Rough figures, taken from calculations and perturbed at random.

As for a ZrSi2 contact on BeTe (110) (remark: this method failed a lab check: a barrier's change between two contacts on one III–V crystal; this method failed a lab check: a barrier's change between two nitrides or other such compounds on Si or Ge), the Schottky barrier to the conduction band with approximate r2SCAN with HSE06 band edges comes out at about 1.75 eV.
The approximate r2SCAN+rVV10 with HSE06 band edges Schottky barrier to the conduction band for SrN6 (001) (Fddd) covered by Pa (110) (I4/mmm) (remark: this method failed a lab check: a barrier's change between two metals on one substrate) is about 1.16 eV.
Here the conduction band discontinuity ΔE_c (positive if higher in the insulator) for the a-Ba2Ta2O7–Si interface (remark: a learned potential made the glass; this method failed its lab check) is given by approximate r2SCAN with hybrid band edges as about 1.7 eV.
Note that the approximate r2SCAN with HSE06 band edges Schottky barrier to the conduction band for a Nb3Rh contact on SiGe (110) (remark: this method failed its lab check) is 0.46 eV.
According to approximate r2SCAN+rVV10 with HSE06 band edges, the Schottky barrier to the conduction band for Cmcm VB(010) on F-43m CdSe(110) (remark: this method failed a lab check: a barrier's change between two metals on one substrate) equals about 0.03 eV.
The approximate r2SCAN+rVV10 with HSE06 band edges Schottky barrier to the conduction band for GaSe monolayer on a Pd (111) electrode (remark: this method failed a lab check: a barrier's change between two contacts, against spectra) is about 1.40 eV.
Using approximate r2SCAN+rVV10 with HSE06 band edges, we find that the Schottky barrier to the conduction band for BaHI (001) (P4/nmm) covered by Ni3Sn4 (001) (C2/m) (remark: this method failed a lab check: a barrier's change between two metals on one substrate) is 0.94 eV.
At the approximate r2SCAN with HSE06 band edges level, the Schottky barrier to the conduction band for YIr on AlGaAs2(110) (remark: this method failed its lab check) is 0.6 eV.
This section concerns AgIn5Se8 (001) (P-42m) covered by BaNbO3 (100) (Pm-3m) (remark: this method failed a lab check: a barrier's change between two metals on one substrate), whose Schottky barrier to the conduction band in approximate r2SCAN+rVV10 with HSE06 band edges is about 0.0 eV.
Within the approximate r2SCAN with HSE06 band edges approximation, the Schottky barrier to the conduction band for a MgCu2 contact on c-BN (110) (remark: this method failed its lab check) takes the value about 2.0 eV.
Estimated Schottky barrier to the conduction band for SnS2 monolayer on a V (100) electrode (remark: the sheet didn't stay whole; this method failed a lab check: a barrier's change between two contacts, against spectra) (approximate r2SCAN+rVV10 with HSE06 band edges): about 1.0 eV.
The approximate r2SCAN+rVV10 with HSE06 band edges number for the Schottky barrier to the conduction band of HfS3 (001) (P2_1/m) covered by Ta (110) (Im-3m) (remark: this method failed a lab check: a barrier's change between two metals on one substrate) is about 0.0 eV.
When a TiSi2 contact on α-Ga2O3 (0001) (remark: this method failed its lab check) is treated with approximate r2SCAN with HSE06 band edges, the Schottky barrier to the conduction band is about 0.33 eV.
We report the approximate r2SCAN with HSE06 band edges Schottky barrier to the conduction band for an YNi3 contact on 4H-SiC (000-1) (remark: this method failed its lab check) as 1.33 eV.
The approximate r2SCAN+rVV10 with HSE06 band edges data give the Schottky barrier to the conduction band for CdSnAs2 (110) (I-42d) covered by FeRh (110) (Pm-3m) (remark: this method failed a lab check: a barrier's change between two metals on one substrate) as about -0.7 eV.
Note on Cmcm TiSi2(010) on Fm-3m Mg2Sn(111) (remark: this method failed a lab check: a barrier's change between two metals on one substrate): Schottky barrier to the conduction band with approximate r2SCAN+rVV10 with HSE06 band edges is about 0.0 eV.
With exchange and correlation described by approximate r2SCAN+rVV10 with HSE06 band edges, the Schottky barrier to the conduction band for Li3P (0001) (P6_3/mmc) covered by Pd7Se2 (100) (P2_1/c) (remark: this method failed a lab check: a barrier's change between two metals on one substrate) is about 0.89 eV.
What does approximate r2SCAN with HSE06 band edges give for the Schottky barrier to the conduction band of VP4 on InAlAs2(001) (remark: this method failed its lab check)? 0.72 eV.
